Estimates, from a fitted model

Columns: ML-estimated highest Raman-active frequency [cm^-1]; ML-estimated volume per atom [Å³]; ML-estimated bulk modulus [gigapascals]
KAuN2, 1450, 19.7, 25.2
ClLuN$_{2}$S$_{2}$, 1292, 20, 28.5
AsCoO$_{4}$Tl (#62), 880, 15.1, 53
H2Se2, 2155, 18.3, 9.1
CaMg3Br2Cl6, 357, 25, 24.5
Ca$_{5}$Co$_{4}$O$_{12}$, 669, 11.6, 143
BaCu$_{3}$O$_{12}$Ti$_{4}$, 743, 10.6, 177
In2NiSe4, 265, 25, 36.0